Machine-learning estimates for possibly hypothetical materials (not calculations):

## TiN(100)–1L-SnSe2 interface
ML-r²SCAN+rVV10 results
unrelaxed work of separation: 1.16 J/m²

## BaSnSb2S6 (Cc), at 300 K
ML-r²SCAN results
isotopically pure lattice thermal conductivity: 0.63 W/(m K)

## a-Ga0.19Ge0.2Se0.61
ML-r²SCAN with HSE06's shift results
remark: a learned potential made the glass; this method failed a lab check
predicted Tauc gap: 1.54 eV

## BiScO3/LaSc0.75In0.25O3 on K0.5Ag0.5NbO3(001)
an ML model of a dielectric-dependent hybrid + spin-orbit coupling results
remark: this method failed a lab check
hole barrier from the first layer into the second: 0.88 eV

## Fe3AuC (R-3m, No. 166), point defect Va_Fe^×, Fe-rich
ML-r²SCAN results
defect formation energy: 1.26 eV

## NaMo2(NO4)3(01-12) surface (R-3c, No. 167)
ML-RPBE results
adsorption energy of C by RPBE: 4.22 eV

## EuBiMo2O9 (Pnma, No. 62)
ML-r²SCAN results
mean electron mass: 35 electron masses

## Sr3CaTe2S3(10-10) surface (P63/m, No. 176)
ML-r²SCAN+rVV10 results
ionization potential: 3.96 eV

## Hg0.4375Cd0.5625S/In0.0625Al0.9375P0.625Sb0.375 on GaAs(001)
ML-HSE06 + spin-orbit coupling results
remark: this method failed a lab check
electron barrier from the first layer into the second: 1.09 eV

## Au3Se2 (P-421m, No. 113)
ML-HSE06 results
predicted band gap: 0.00 eV

## Gd3Be6Nb3RuO20(110) surface (Imma, No. 74), from the bulk band edges
ML-HSE06 results
ionization potential: 6.29 eV

## BaAgGaF6 (P312)
ML-r²SCAN results
bulk modulus: 54 GPa